compound	space group	method	remark	highest zone-center phonon [cm⁻¹]
HgPSSe2	#2	ML-r2SCAN+rVV10	without LO-TO splitting	560
Ag2GaSe4Y	#82	ML-r2SCAN+rVV10	without LO-TO splitting	249
Al14La3O29Sc2Sn	#11	ML-DFT-r2SCAN	without LO-TO splitting	887
B4Co3NdO12	#54	ML-DFT-r2SCAN	without LO-TO splitting	1420